We used a machine-learned model to estimate what the named method would give for every value below; these are not calculations or measurements. Some random noise has been added.

The surrogate HSE binding energy (positive if they attract) (between neutral defects) for Sn on W's site next to interstitial Zn in 2H-WS2 (P63/mmc) is 1.4 eV.
Result for a single germanium atom replacing Si at the buried interface of Zr0.6Tm0.4O1.54N0.17-covered Si(100) (remark: an idealized interface; a learned potential made the glass), surrogate r²SCAN level, segregation energy (best interface site versus semiconductor bulk, negative values favour pile-up): about 0.3 eV.
Entry for Ti on Hf's site next to Y on Si's site in HfSiO4 (I41/amd): surrogate HSE binding energy (positive if they attract) (between neutral defects) = 0.85 eV.
The work of separation (relaxed, with the impurity staying on whichever surface gives the lower energy) obtained with surrogate r²SCAN for Co(0001) on Y2SiO5(-111) with boron at 13.2 atoms per nm² between them (remark: not checked against measurements) is 1.43 J m-2.
Applied to Ta(110) on C54-structured TiSi2(010) with 0.62 ML of magnesium where the two meet (remark: this method has passed no lab check, and failed one on pairs that react), surrogate r2SCAN+rVV10 gives the impurity-modified work of separation as 2.5 J m-2.
For a chromium interstitial complexed with a substitutional tungsten impurity at the gallium site in monoclinic Ga2O3, surrogate HSE gives the pairing energy (energy released on pairing) for neutral defects as 0.4 eV.
Surrogate HSE | the (Ba$_{\mathrm{C}}$ + Sn$_{\mathrm{C}}$) complex in cubic C (carbon) (Fd$\bar{3}$m, cubic) | binding energy (positive if they attract) (between neutral defects) | -0.40 eV
